{"formula": "orthorhombic Bi₃AuO", "sg": "Imma", "case": "(2 1 1) slab", "xc": "ML-r2SCAN", "E_surf [J/m²]": 0.26}
{"formula": "tetragonal Zr₄CoPd₄Pb₄", "sg": "P4̄2m", "case": "(1 0 0) slab", "xc": "ML-r2SCAN", "E_surf [J/m²]": 1.35}